Learned estimates of DFT results (not first-principles results):

* BeCu2GeS4 in I-4: ML-r2SCAN isotopically pure average lattice thermal conductivity at room temperature (r2SCAN, BTE) 8.8 W/m-K
* Be4CN16RaSi9 in P1, at 300 K: ML-r2SCAN lattice thermal conductivity without isotope scattering 22.4 W/m-K
* Cl2HfO3Sr2 in R-3, at 300 K: ML-r2SCAN lattice thermal conductivity without isotope scattering 2.80 W/m-K
* FrRb7Gd8S32 in P63, at 300 K: ML-r2SCAN+rVV10 lattice thermal conductivity without isotope scattering 0.93 W/m-K
* N4Nb2Ni in P4122, at 300 K: ML-r2SCAN lattice thermal conductivity without isotope scattering 9.4 W/m-K
* Sr3Ag2S4 in C2/m, at 300 K: ML-r2SCAN+rVV10 lattice thermal conductivity without isotope scattering 1.19 W/m-K
* B4Ba2O15SbSc3 in Pmmn, temperature: 300: ML-r2SCAN isotopically pure average lattice thermal conductivity at room temperature (r2SCAN, BTE) 2.88 W/m-K
* B9F10S10Sc in P-1, at 300 K: ML-r2SCAN lattice thermal conductivity without isotope scattering 1.42 W/m-K